Surrogate-model predictions

{"compound": "monoclinic HfO2", "system": "Vac_Hf-K_i complex", "method": "ML-predicted HSE06 hybrid DFT", "binding energy of the complex (neutral defects, > 0 is attractive) [eV]": 6.07}
{"compound": "diamond-cubic Ge", "space_group": "Fd-3m", "system": "P_Ge-S_Ge complex", "method": "ML-predicted HSE06 hybrid DFT", "binding energy of the complex (EF at the CBM, > 0 is attractive) [eV]": 0.94}
{"compound": "zinc-blende Si0.5Ge0.5", "system": "C_Si-C_i complex, modeled as an ordered alloy", "method": "surrogate HSE06 hybrid DFT", "binding energy of the complex ((C_Si-C_i)⁰ formed from C_Si⁰ + C_i⁰, > 0 is attractive) [eV]": 1.35}
{"compound": "zinc-blende GaAs", "space_group": "F-43m", "system": "Cu_Ga-Sr_Ga complex", "method": "estimated HSE06 hybrid DFT", "binding energy of the complex ((Cu_Ga-Sr_Ga)⁺ formed from Cu_Ga⁰ + Sr_Ga⁺, > 0 is attractive) [eV]": 0.56}
{"compound": "zinc-blende ZnTe", "system": "Y_Zn-C_i complex", "method": "estimated HSE06 hybrid DFT", "remark": "shallow levels aren't counted", "(0/-) acceptor level above the valence band [eV]": 1.15}
{"compound": "HfZrO4", "space_group": "Pc", "system": "Ga migration by the interstitial mechanism, ordered ferroelectric, charge -1", "method": "ML-predicted r2SCAN meta-GGA", "migration barrier [eV]": 1.21}
{"compound": "β-Ga2O3", "system": "Ni_Ga-Sr_Ga complex", "method": "estimated HSE06 hybrid DFT", "binding energy of the complex ((Ni_Ga-Sr_Ga)⁻ formed from Ni_Ga⁰ + Sr_Ga⁻, > 0 is attractive) [eV]": 0.24}
{"compound": "GeO2", "space_group": "P42/mnm", "system": "Ga migration by the interstitial mechanism, rutile, charge +1", "method": "ML-r2SCAN meta-GGA", "migration barrier [eV]": 0.52}
{"compound": "wurtzite AlN", "space_group": "P63mc", "system": "As on N's site next to Sn on Al's site", "method": "ML-estimated HSE06 hybrid DFT", "remark": "shallow levels aren't counted", "(+/-) transition level below the conduction band [eV]": 1.31}
{"compound": "4H-SiC", "space_group": "P63mc", "system": "Mo_Si-N_C complex", "method": "estimated HSE06 hybrid DFT", "binding energy of the complex ((Mo_Si-N_C)⁻ formed from Mo_Si⁻ + N_C⁺ + e⁻, > 0 is attractive) [eV]": 1.31}
{"compound": "rhombohedral LaAlO3", "space_group": "R-3c", "system": "interstitial Si (Si_i) diffusion, q = 0", "method": "estimated r2SCAN meta-GGA", "migration barrier [eV]": 1.35}
{"compound": "beta-Si3N4", "space_group": "P63/m", "system": "B on Si's site next to Sc on Si's site", "method": "surrogate HSE06 hybrid DFT", "binding energy of the complex ((B_Si-Sc_Si)⁺ formed from B_Si⁰ + Sc_Si⁺, > 0 is attractive) [eV]": 1.11}
{"compound": "monoclinic ZrO2", "system": "Ba_Zr-K_i complex", "method": "surrogate HSE06 hybrid DFT", "remark": "shallow levels aren't counted", "(+/-) transition level below the conduction band [eV]": 3.76}
{"compound": "garnet Y3Al5O12", "space_group": "Ia-3d", "system": "vacancy-mediated Se diffusion on the O sublattice, q = 0", "method": "ML-predicted HSE06 hybrid DFT", "migration barrier [eV]": 3.86}
{"compound": "alpha-quartz SiO2", "space_group": "P3221", "system": "Ge_Si-P_O complex", "method": "ML-estimated HSE06 hybrid DFT", "remark": "shallow levels aren't counted", "(4+/3+) transition level above the valence band [eV]": 0.08}
{"compound": "MgO", "space_group": "Fm-3m", "system": "Al on Mg's site next to As on O's site", "method": "ML-predicted HSE06 hybrid DFT", "remark": "shallow levels aren't counted", "(3+/2+) triple donor level below the conduction band [eV]": 5.75}
{"compound": "Cu2O", "space_group": "Pn-3m", "system": "Ge_Cu-F_i complex", "method": "ML-estimated HSE06 hybrid DFT", "binding energy of the complex ((Ge_Cu-F_i)⁰ formed from Ge_Cu⁺ + F_i⁻, > 0 is attractive) [eV]": 0.8}
{"compound": "α-Al2O3", "space_group": "R-3c", "system": "Ca_Al-K_i complex", "method": "surrogate HSE06 hybrid DFT", "binding energy of the complex ((Ca_Al-K_i)⁺ formed from Ca_Al⁰ + K_i⁺, > 0 is attractive) [eV]": 0.43}
{"compound": "diamond cubic Si", "space_group": "Fd-3m", "system": "O on Si's site next to Te on Si's site", "method": "surrogate HSE06 hybrid DFT", "remark": "shallow levels aren't counted", "(2+/+) double donor level above the valence band [eV]": 0.34}
{"compound": "C", "space_group": "Fd-3m", "system": "Sb migration by the vacancy mechanism, diamond-cubic, on C's site, paired with a vacancy of C, charge 0", "method": "surrogate r2SCAN meta-GGA", "migration barrier [eV]": 10.3}
{"compound": "fluorite-type NiSi2", "space_group": "Fm-3m", "system": "vacancy-mediated N diffusion on the Ni sublattice", "method": "ML-predicted r2SCAN meta-GGA", "migration barrier [eV]": 2.96}
{"compound": "zircon-type HfSiO4", "space_group": "I41/amd", "system": "interstitial Cd (Cd_i) diffusion, q = +2", "method": "ML-r2SCAN meta-GGA", "migration barrier [eV]": 0.14}
{"compound": "h-BN", "space_group": "P63/mmc", "system": "Si on B's site next to interstitial Cl", "method": "estimated HSE06 hybrid DFT", "binding energy of the complex (EF at midgap, > 0 is attractive) [eV]": 0.89}
{"compound": "orthorhombic Si2N2O", "space_group": "Cmc21", "system": "interstitial C (C_i) diffusion, q = +2", "method": "ML-estimated HSE06 hybrid DFT", "migration barrier [eV]": 1.39}
{"compound": "zinc-blende InP", "space_group": "F-43m", "system": "vacancy-mediated Al diffusion on the In sublattice, q = -3", "method": "estimated HSE06 hybrid DFT", "migration barrier [eV]": 2.33}
{"compound": "zinc-blende ZnS", "space_group": "F-43m", "system": "Ba_Zn-Te_S complex", "method": "ML-HSE06 hybrid DFT", "remark": "shallow levels aren't counted", "(2+/+) double donor level above the valence band [eV]": 0.35}
{"compound": "GaP", "space_group": "F-43m", "system": "Co migration by the interstitial mechanism, zinc-blende, charge 0", "method": "surrogate r2SCAN meta-GGA", "migration barrier [eV]": 0.39}
{"compound": "c-In2O3", "system": "Mg_In-Cr_i complex", "method": "ML-predicted HSE06 hybrid DFT", "binding energy of the complex (Fermi level at the host's own trapped hole's level, > 0 is attractive) [eV]": 0.98}
{"compound": "cubic Sc2O3", "space_group": "Ia-3", "system": "Zr_Sc-Cr_i complex", "method": "surrogate HSE06 hybrid DFT", "remark": "shallow levels aren't counted", "(0/-) acceptor level above the valence band [eV]": 4.97}
{"compound": "C54 TiSi2", "space_group": "Fddd", "system": "vacancy-mediated Ba diffusion on the Si sublattice", "method": "ML-estimated r2SCAN meta-GGA", "migration barrier [eV]": 2.12}
{"compound": "CuAu-type In0.5Ga0.5As", "system": "Hf_In-As_i complex, modeled as an ordered alloy", "method": "ML-predicted HSE06 hybrid DFT", "remark": "shallow levels aren't counted", "(2+/+) double donor level above the valence band [eV]": 0.46}
{"compound": "wurtzite GaN", "space_group": "P63mc", "system": "P_N-Cl_i complex", "method": "ML-predicted HSE06 hybrid DFT", "remark": "shallow levels aren't counted", "(+/0) donor level above the valence band [eV]": 2.49}